Calculated results with some random noise added

Formula; Space group; System; Method; Remark; Result
hexagonal boron nitride; -; substitutional O impurity at the N site (ON); approximate HSE06; -; E(+1/0) - E_VBM 5.29 eV
rhombohedral yttrium oxyfluoride; R-3m; migration of the La interstitial, 3+ charge state; approximate HSE06; In r2SCAN the search met a form with two or more host atoms on other elements' sites, 3.7 eV under the path's top; E_mig within the (0 0 1) plane 3.8 eV
monoclinic HfZrO4 (HZO); Pc; H–vacancy complex (H_i–Va_Zr), ordered arrangement of the alloy atoms; approximate HSE06; "the host may rearrange around v_Zr–H_i(+2); a lower state of v_Zr–H_i(+2) may be missing; v_Zr(0) can rearrange into a lower defect; the host may rearrange around v_Zr(0); v_Zr can rearrange into a lower defect"; binding energy of the complex for Va_Zr× + H_i• + h⁺ -> (Va_Zr-H_i)•• (energy released on pairing) 1.65 eV
diamond cubic silicon; Fd-3m; N–Bi complex (NSi–BiSi); approximate HSE06; -; binding energy of the complex for Bi_Si• + N_Si′ -> (Bi_Si-N_Si)× (energy released on pairing) 1.72 eV
sapphire (aluminium oxide); -; substitutional F impurity at the O site (FO); approximate HSE06; -; E(+1/−1) - E_VBM 7.44 eV
zinc-blende indium(III) phosphide; -; vacancy–Sn complex (VP–SnIn); approximate HSE06; at or just beyond a band edge in HSE06; E(0/−1) - E_VBM 1.14 eV
zinc-blende GaAs; F-43m; vacancy of As next to interstitial H; approximate HSE06; v_As–H_i can rearrange into a lower defect; E(+2/0) - E_VBM 0.75 eV
3C-silicon carbide; F-43m; diffusion of Si-site Sb via Si vacancies, neutral charge state, unpaired electrons: 1; approximate r2SCAN; -; ΔEm for 3D migration 4.63 eV
ZrSiO4; I41/amd; N on O's site next to P on Si's site; approximate HSE06; -; E(0/−2) - E_VBM 6.11 eV
α-quartz silicon dioxide; -; O–H complex (O_i–H_i); approximate HSE06; -; binding energy of the complex for H_i• + O_i′ -> (H_i-O_i)× (energy released on pairing) 2.14 eV
AlAs; F-43m; P migration by the vacancy mechanism, zinc-blende, on As's site, paired with a vacancy of As, charge -1; approximate r2SCAN; -; ΔEm for 3D migration 2.56 eV
wurtzite gallium(III) nitride; P6_3mc; H–vacancy complex (H_i–Va_N); approximate HSE06; -; binding energy of the complex for n-type limit, EF = Ec (energy released on pairing) 1.57 eV
alpha-beryllia; -; F–B complex (FO–BBe); approximate HSE06; B_Be–F_O can rearrange into a lower defect; binding energy of the complex for EF = Ev + Eg/2 (energy released on pairing) -1.08 eV
tetragonal stannous oxide; P4/nmm; migration of the Ru interstitial, 1+ charge state, unpaired electrons: 1; approximate r2SCAN; The search reached its limit of time before it had tried every likely hop, so a lower path is likelier than usual; E_mig within the (0 0 1) plane 0.72 eV
cubic C (carbon); Fd-3m; C–C complex (C_i–C_i); approximate HSE06; -; E(0/−1) - E_VBM 4.84 eV
InGaZnO4; P2/m; Hf on In's site next to Zn on Ga's site, an ordered alloy; approximate HSE06; -; binding energy of the complex for EF = Ev + Eg/2 (energy released on pairing) 0.47 eV